Machine-learning estimates, not calculations

[ML-r2SCAN+rVV10] Sb(0001) on Y-ended YB2(11−21) (aluminium diboride structure) (remark: this method has passed no lab check, and failed one on pairs that react): W_sep = 1.37 J/m^2